Estimated by a model fitted to DFT

{"compound": "hexagonal Ti(10-10) on triclinic Mg2V2O7(001)", "method": "surrogate r2SCAN+rVV10", "remark": "this method failed a lab check: work of separation", "work of separation [J/m^2]": 2.29}
{"compound": "hexagonal Re(0001) on cubic LaSe(100)", "method": "surrogate r2SCAN+rVV10", "work of separation [J/m^2]": 2.07}
{"compound": "anosovite-type Ta3N5(001) on orthorhombic Au2O3(010)", "method": "surrogate r2SCAN+rVV10", "work of separation [J/m^2]": 3.4}
{"compound": "body-centered cubic K(100) on cubic CaO(100)", "method": "surrogate r2SCAN+rVV10", "remark": "this method failed a lab check: work of separation", "work of separation [J/m^2]": 0.22}
{"compound": "cubic LiI(100) on hexagonal AlN(10-10)", "method": "surrogate r2SCAN+rVV10", "work of separation [J/m^2]": 0.76}
{"compound": "cubic MgAg(100) on rhombohedral LaAlO3(01-12)", "method": "surrogate r2SCAN+rVV10", "remark": "this method failed a lab check: work of separation", "work of separation [J/m^2]": 1.25}
{"compound": "cubic HoTl(110) on orthorhombic MoO3(100)", "method": "surrogate r2SCAN+rVV10", "remark": "this method failed a lab check: work of separation", "work of separation [J/m^2]": 3.1}
{"compound": "hexagonal MoC(10-10) on cubic SrHg(111)", "method": "surrogate r2SCAN+rVV10", "work of separation [J/m^2]": 2.03}
{"compound": "rhombohedral Ti2O3(01-12) on cubic antiperovskite K3AuO(100)", "method": "surrogate r2SCAN+rVV10", "remark": "this method failed a lab check: work of separation", "work of separation [J/m^2]": 0.69}
{"compound": "In(101) on N-ended Ta2N(0001) (ε-Fe2N structure)", "method": "surrogate r2SCAN+rVV10", "remark": "this method has passed no lab check, and failed one on pairs that react", "work of separation [J/m^2]": 1.13}
{"compound": "orthorhombic perovskite NdRhO3(001) on cubic Si(100)", "method": "surrogate r2SCAN+rVV10", "work of separation [J/m^2]": 2.82}
{"compound": "cubic CoSi(110) on trigonal IrGe4(0001)", "method": "surrogate r2SCAN+rVV10", "work of separation [J/m^2]": 2.43}
{"compound": "MAX-phase Zr2InN(0001) on NaCl-type NdTe(100)", "method": "surrogate r2SCAN+rVV10", "work of separation [J/m^2]": 1.94}
{"compound": "trigonal Sb2Te(0001) on rhombohedral Sr2NBr(10-11)", "method": "surrogate r2SCAN+rVV10", "remark": "this method failed a lab check: work of separation", "work of separation [J/m^2]": 0.38}
{"compound": "hexagonal V2AlC(0001) on cubic Cs2PtCl6(100)", "method": "surrogate r2SCAN+rVV10", "remark": "this method failed a lab check: work of separation", "work of separation [J/m^2]": 0.66}
{"compound": "rhombohedral Ti5Al2C3(0001) on trigonal Li2CeP2(0001)", "method": "surrogate r2SCAN+rVV10", "remark": "this method failed a lab check: work of separation", "work of separation [J/m^2]": 2.35}